InxAl1−xAs (x = 0.125)/InxGa1−xAs (x = 0.125) interface on a (001) In0.125Al0.875As substrate by ML-HSE06+SOC (remark: this method failed a lab check) → valence band offset of In0.125Al0.875As with respect to In0.125Ga0.875As -0.50 eV
Hg0.4375Cd0.5625S/AlAs0.3125Sb0.6875 on InP(001) by ML-HSE06+SOC (remark: this method failed a lab check) → valence band offset of Hg0.4375Cd0.5625S with respect to AlAs0.3125Sb0.6875 -1.23 eV
In0.375Al0.0625Ga0.5625P/AlxGa1−xAs (x = 0.1875) interface on a (110) Ge substrate by ML-HSE06+SOC (remark: this method failed a lab check) → valence band offset of In0.375Al0.0625Ga0.5625P with respect to Al0.1875Ga0.8125As -0.39 eV
AlSb/AlxGa1−xP (x = 0.375) interface on a (001) GaAs substrate by ML-HSE06+SOC (remark: this method failed a lab check) → valence band offset of AlSb with respect to Al0.375Ga0.625P 1.19 eV